# Output of a DFT surrogate for known or invented materials (not calculations)

Task: estimate the ML-r2SCAN+rVV10 result for rhombohedral Sb (0001)/orthorhombic NiGe (011), coincidence cell 2 (remark: this method failed a lab check).
Answer: ideal work of separation (W$_{sep}$) 1.00 J/m²

Q: What does ML-r2SCAN+rVV10 give for cubic ZrO$_{2}$ (110)/trigonal Pr$_{2}$O$_{3}$ (0001) (remark: this method failed a lab check)?
A: The ideal work of separation (W$_{sep}$) is 2.09 J/m².

Q: What does ML-r2SCAN+rVV10 give for orthorhombic Na$_{2}$PtO$_{2}$ (011)/monoclinic BiVO$_{4}$ (110), coincidence cell 2 (remark: this method failed a lab check)?
A: The ideal work of separation (W$_{sep}$) is 1.01 J/m².

Task: estimate the ML-r2SCAN+rVV10 result for cubic CaSe (100)/double perovskite Ca$_{3}$WO$_{6}$ (001) (remark: this method failed a lab check).
Answer: ideal work of separation (W$_{sep}$) 1.22 J/m²

Q: What does ML-r2SCAN+rVV10 give for tetragonal MnPd (101)/palmierite-type Ba$_{3}$V$_{2}$O$_{8}$ (0001) (remark: this method failed a lab check)?
A: The ideal work of separation (W$_{sep}$) is 0.59 J/m².

Q: What does ML-r2SCAN+rVV10 give for cubic FeNi$_{3}$ (110)/rock-salt NiO (100) (remark: this method failed a lab check)?
A: The ideal work of separation (W$_{sep}$) is 2.34 J/m².

Q: What does ML-r2SCAN+rVV10 give for I4/mmm WSi2(001) on P-6m2 NbN(10-10), fit 2 (remark: this method failed a lab check)?
A: The ideal work of separation (W$_{sep}$) is 2.36 J/m².

Q: What does ML-r2SCAN+rVV10 give for trigonal MgBr$_{2}$ (0001)/rocksaline MgMoN$_{2}$ (0001) (remark: this method failed a lab check)?
A: The ideal work of separation (W$_{sep}$) is 0.38 J/m².

Q: What does ML-r2SCAN+rVV10 give for tetragonal SrGa$_{4}$ (112)/M'-GdTaO$_{4}$ (001) (remark: this method failed a lab check)?
A: The ideal work of separation (W$_{sep}$) is 0.75 J/m².

Task: estimate the ML-r2SCAN+rVV10 result for cubic Ar (100)/rhombohedral LaCuO$_{2}$ (01$\bar{1}$2), coincidence cell 2 (remark: this method failed a lab check).
Answer: ideal work of separation (W$_{sep}$) 0.16 J/m²

Q: What does ML-r2SCAN+rVV10 give for antifluorite Li$_{2}$O (111)/wolframite InNbO$_{4}$ (11$\bar{1}$) (remark: this method failed a lab check)?
A: The ideal work of separation (W$_{sep}$) is 0.94 J/m².

Task: estimate the ML-r2SCAN+rVV10 result for C2/m Ni3Sn4(001) on I41md NbAs(103) (remark: this method failed a lab check).
Answer: ideal work of separation (W$_{sep}$) 1.79 J/m²